Rough figures, taken from calculations and perturbed at random

crystal & space group & system & theory & remark & result \\
\hline
zincblende Si$_{0.5}$Ge$_{0.5}$ & - & phosphorus substituting for silicon paired with antimony substituting for silicon, ordered alloy & approximate HSE06 hybrid DFT & - & transition level above valence band (+2/+1) 0.59 eV \\
rhombohedral perovskite LaAlO$_{3}$ & - & calcium substituting for lanthanum paired with nitrogen substituting for oxygen & approximate HSE06 hybrid DFT & the host may rearrange around Ca_La–N_O(+1) & transition level above valence band (+1/-1) 1.41 eV \\
zincblende ZnS & F$\bar{4}$3m, cubic & interstitial titanium (Ti$_{\mathrm{i}}$) diffusion, q=+2, unpaired electrons: 2 & approximate r2SCAN meta-GGA & - & migration barrier (in all three dimensions) 1.11 eV \\
GaSb & F-43m & Zr migration by the interstitial mechanism, zinc-blende, charge +1, unpaired electrons: 3 & approximate r2SCAN meta-GGA & If the spin changes on the way, to 1 unpaired electrons, the barrier in r2SCAN could be as low as 1.47 eV & migration barrier (in all three dimensions) 2.22 eV \\
beta-Ga2O3 & C2/m & Al on Ga's site next to Li on Ga's site & approximate HSE06 hybrid DFT & - & binding energy (positive if they attract) (Al_Ga(0) + Li_Ga(0) → Al_Ga–Li_Ga(0)) 0.05 eV \\
GaAs & - & magnesium substituting for gallium paired with a hydrogen interstitial & approximate HSE06 hybrid DFT & - & binding energy (positive if they attract) (between neutral defects) 2.02 eV \\
α-Al$_{2}$O$_{3}$ & - & germanium substituting for aluminum paired with a vacant aluminum site & approximate HSE06 hybrid DFT & Ge_Al–v_Al(-4) may not be converged; Ge_Al–v_Al can rearrange into a lower defect & transition level above valence band (-2/-4) 6.87 eV \\
2H-WS$_{2}$ & - & oxygen substituting for sulfur paired with tantalum substituting for tungsten & approximate HSE06 hybrid DFT & - & binding energy (positive if they attract) (O_S(0) + Ta_W(-1) → O_S–Ta_W(-1)) 0.78 eV \\
MgO & - & lithium substituting for magnesium paired with a vacant oxygen site & approximate HSE06 hybrid DFT & - & binding energy (positive if they attract) (between neutral defects) 3.56 eV \\
wurtzite AlN & P63mc & Ga on Al's site next to Mg on Al's site & approximate HSE06 hybrid DFT & - & transition level above valence band (0/-1) 0.76 eV \\
α-quartz SiO$_{2}$ & P3$_{2}$21, trigonal & hafnium substituting for silicon paired with tin substituting for silicon & approximate HSE06 hybrid DFT & - & binding energy (positive if they attract) (Hf_Si(0) + Sn_Si(0) + h⁺ → Hf_Si–Sn_Si(+1)) 0.13 eV \\
fluorite CaF$_{2}$ & - & lanthanum substituting for calcium paired with interstitial fluorine & approximate HSE06 hybrid DFT & - & binding energy (positive if they attract) (between neutral defects) 7.15 eV \\